Rough figures, taken from calculations and perturbed at random

4H-silicon carbide, chlorine–phosphorus complex (ClC–PSi); approximate DFT-HSE06; association energy (isolated defects minus complex) for neutral defects 1.74 eV